Estimates from a network trained on simulations for materials that may not exist (not simulated directly):

| formula | functional | result |
|---|---|---|
| GaAsSb (Sb content 18.75%)/In0.625Al0.3125Ga0.0625As0.1875P0.8125 heterojunction grown on GaAs(110) | ML-HSE06 with spin–orbit coupling | estimated band gap Eg of In0.625Al0.3125Ga0.0625As0.1875P0.8125 1.88 eV |
| CdS/InAlAs (In content 43.75%) heterojunction grown on InP(001) | ML-HSE06 with spin–orbit coupling | estimated band gap Eg of In0.4375Al0.5625As 1.55 eV |
| SiGe (Ge content 71.875%)/In0.375Ga0.625As0.8125Sb0.1875 heterojunction grown on InP(001) | ML-HSE06 with spin–orbit coupling | estimated band gap Eg of In0.375Ga0.625As0.8125Sb0.1875 0.480 eV |
| AlAsSb (Sb content 12.5%)/InP heterojunction grown on GaAs(001) | ML-HSE06 with spin–orbit coupling | estimated band gap Eg of InP 1.43 eV |
| Al0.75Ga0.25As0.8125P0.1875/AlAs0.6875Sb0.3125 on GaSb(001) | ML-HSE06 with spin–orbit coupling | estimated band gap Eg of AlAs0.6875Sb0.3125 1.15 eV |
| InSb/HgMgTe (Hg content 12.5%) heterojunction grown on CdTe(001) | ML-HSE06 with spin–orbit coupling | estimated band gap Eg of Hg0.125Mg0.875Te 2.31 eV |
| GaAs/Hg0.125Zn0.875S0.0625Se0.9375 heterojunction grown on GaAs(110) | ML-HSE06 with spin–orbit coupling | estimated band gap Eg of Hg0.125Zn0.875S0.0625Se0.9375 1.90 eV |
| SiGe (Ge content 34.375%)/AlGaAs (Al content 31.25%) heterojunction grown on Si0.75Ge0.25(001) | ML-HSE06 with spin–orbit coupling | estimated band gap Eg of Al0.3125Ga0.6875As 1.48 eV |
| ZnSe/SiGe (Ge content 21.875%) heterojunction grown on GaAs(110) | ML-HSE06 with spin–orbit coupling | estimated band gap Eg of Si0.78125Ge0.21875 0.95 eV |
| In0.0625Al0.75Ga0.1875N/AlN on GaN(0001) | ML-HSE06 with spin–orbit coupling | estimated band gap Eg of AlN 5.05 eV |
| InAlP (In content 81.25%)/CdSeTe (Te content 6.25%) heterojunction grown on Zn0.125Cd0.875Se(001) | ML-HSE06 with spin–orbit coupling | estimated band gap Eg of CdSe0.9375Te0.0625 1.25 eV |
| GaP/AlAs heterojunction grown on GaAs(001) | ML-HSE06 with spin–orbit coupling | estimated band gap Eg of AlAs 1.98 eV |
| Zn0.5Cd0.5S0.8125Te0.1875/InAsSb (Sb content 25%) heterojunction grown on AlAs0.875Sb0.125(001) | ML-HSE06 with spin–orbit coupling | estimated band gap Eg of InAs0.75Sb0.25 0.126 eV |
| ZnSe0.5625Te0.4375/Cd0.0625Mg0.9375S on InP(001) | ML-HSE06 with spin–orbit coupling | estimated band gap Eg of Cd0.0625Mg0.9375S 3.96 eV |
| In0.25Ga0.75As0.4375P0.5625/In0.5Al0.5As0.6875Sb0.3125 heterojunction grown on InP(001) | ML-HSE06 with spin–orbit coupling | estimated band gap Eg of In0.5Al0.5As0.6875Sb0.3125 1.08 eV |
| In0.4375Al0.5625As0.8125Sb0.1875/AlAsSb (Sb content 43.75%) heterojunction grown on InP(001) | ML-HSE06 with spin–orbit coupling | estimated band gap Eg of AlAs0.5625Sb0.4375 1.55 eV |
| InP/In0.125Al0.875As0.125Sb0.875 on In0.875Al0.125P(001) | ML-HSE06 with spin–orbit coupling | estimated band gap Eg of In0.125Al0.875As0.125Sb0.875 0.97 eV |
| InGaAs (In content 12.5%)/AlGaAs (Al content 31.25%) heterojunction grown on Al0.5625Ga0.4375As(001) | ML-HSE06 with spin–orbit coupling | estimated band gap Eg of Al0.3125Ga0.6875As 1.70 eV |
| InPSb (Sb content 43.75%)/In0.4375Al0.5625As0.8125P0.1875 heterojunction grown on InAs(110) | ML-HSE06 with spin–orbit coupling | estimated band gap Eg of In0.4375Al0.5625As0.8125P0.1875 0.96 eV |
| InGaAs (In content 75%)/In0.75Al0.25As0.125P0.875 heterojunction grown on In0.625Al0.375As(001) | ML-HSE06 with spin–orbit coupling | estimated band gap Eg of In0.75Al0.25As0.125P0.875 1.57 eV |
| GaSb/In0.125Al0.1875Ga0.6875As on InP(001) | ML-HSE06 with spin–orbit coupling | estimated band gap Eg of In0.125Al0.1875Ga0.6875As 0.89 eV |
| InP/InAlAs (In content 31.25%) heterojunction grown on Ge(001) | ML-HSE06 with spin–orbit coupling | estimated band gap Eg of In0.3125Al0.6875As 1.77 eV |
| InAlAs (In content 56.25%)/InP heterojunction grown on AlP0.375Sb0.625(110) | ML-HSE06 with spin–orbit coupling | estimated band gap Eg of InP 1.34 eV |
| AlAsP (P content 50%)/In0.125Ga0.875P0.8125Sb0.1875 heterojunction grown on GaP(001) | ML-HSE06 with spin–orbit coupling | estimated band gap Eg of In0.125Ga0.875P0.8125Sb0.1875 1.38 eV |